Calculated results with some random noise added

zinc-blende InP (F-43m), Cd on In's site next to Mg on In's site by approximate HSE06 => (2−/−) double acceptor level above the valence band 0.3 eV
ZrHfO4 (Pc, monoclinic), Mg on the Hf site paired with Ti on the Hf site, compositionally ordered alloy by approximate HSE06 => (3−/2−) triple acceptor level above the valence band 4.04 eV
monoclinic HfO2 (P2_1/c, monoclinic), Al on the Hf site paired with S on the O site by approximate HSE06 (remark: the host may rearrange around Al_Hf–S_O(+5); Al_Hf–S_O(+5) may not be converged; a level of Al_Hf–S_O may be missing) => (3+/5+) transition level above the valence band 0.77 eV
diamond cubic Si (Fd-3m, cubic), substitutional Ga paired with substitutional Sn by approximate HSE06 => (−/0) acceptor level above the valence band 0.91 eV
4H-SiC (P6_3mc, hexagonal), Ga on the Si site paired with a C interstitial by approximate HSE06 => (−/0) acceptor level above the valence band 2.09 eV
rutile GeO2, oxygen divacancy by approximate HSE06 (remark: at or just beyond a band edge in HSE06) => (2−/0) transition level above the valence band 4.33 eV
cubic Y2O3 (Ia-3), N on O's site next to a vacancy of O by approximate HSE06 => (0/+) donor level above the valence band 3.03 eV
β-Ga2O3, Ca on the Ga site paired with Hf on the Ga site by approximate HSE06 => (0/+) donor level above the valence band 0.68 eV
wurtzite AlN (P63mc), Ga on Al's site next to interstitial N by approximate HSE06 => (−/0) acceptor level above the valence band 2.61 eV
alpha-quartz SiO2, Al on the Si site paired with Mg on the Si site by approximate HSE06 (remark: the host may rearrange around Al_Si–Mg_Si(0)) => (−/0) acceptor level above the valence band 1.89 eV
wurtzite GaN, C on the Ga site paired with a N interstitial by approximate HSE06 => (2+/3+) triple donor level above the valence band 0.13 eV
zircon-type HfSiO4, B on the Si site paired with La on the Hf site by approximate HSE06 => (−/0) acceptor level above the valence band 1.83 eV
2H-MoS2, Ta on the Mo site paired with a Mo monovacancy by approximate HSE06 (remark: Ta_Mo–v_Mo(-3) may not be converged) => (3−/2−) triple acceptor level above the valence band 1.15 eV
beta-Si3N4, O on the N site paired with a Si antisite on the N site by approximate HSE06 => (−/0) acceptor level above the valence band 4.39 eV
Cu2O (Pn-3m), N on O's site next to N on O's site by approximate HSE06 => (2−/−) double acceptor level above the valence band 1.23 eV
cubic Sc2O3 (Ia-3, cubic), N on the O site paired with an O monovacancy by approximate HSE06 => (−/0) acceptor level above the valence band 4.25 eV